# Estimates from a network trained on simulations for real and hypothetical materials

ML-r2SCAN with HSE06 band edges gives AlGaAs2(001) covered by HfSn (remark: this method failed a lab check) an electron barrier of 0.81 eV. ML-r2SCAN with HSE06 band edges predicts that β-Ga2O3(100) covered by ScZn (remark: this method failed a lab check) has an electron barrier of 0.00 eV. ML-r2SCAN with HSE06 band edges predicts that InGaP2(001) covered by ScZn12 (remark: this method failed a lab check) has an electron barrier of 0.64 eV. ML-r2SCAN with HSE06 band edges gives Ge(100) covered by TiAl (remark: this method failed a lab check) an electron barrier of 0.43 eV. ML-r2SCAN with HSE06 band edges gives GaN(0001) covered by ZrNi2Si2 (remark: this method failed a lab check) an electron barrier of 0.47 eV. ML-r2SCAN with HSE06 band edges predicts that Y3Si5 on β-Ga2O3(-201) (remark: this method failed a lab check) has an electron barrier of -0.30 eV. ML-r2SCAN with HSE06 band edges predicts that c-BN(001) covered by PtSn2 (remark: this method failed a lab check) has an electron barrier of 3.17 eV. ML-r2SCAN with HSE06 band edges gives Si(111) covered by Ag3Sn (remark: this method failed a lab check) an electron barrier of 0.68 eV. ML-r2SCAN with HSE06 band edges predicts that c-BN(001) covered by Nb3Pb (remark: this method failed a lab check) has an electron barrier of 3.49 eV. ML-r2SCAN with HSE06 band edges predicts that Ti3Ir on AlGaN2(000-1) (remark: this method failed a lab check) has an electron barrier of 1.54 eV. ML-r2SCAN with HSE06 band edges gives GaN(10-10) covered by Mg2Cu (remark: this method failed a lab check) an electron barrier of 1.31 eV. ML-r2SCAN with HSE06 band edges gives YNi on Si(111), with segregated In (remark: this method failed a lab check) an electron barrier of 0.42 eV.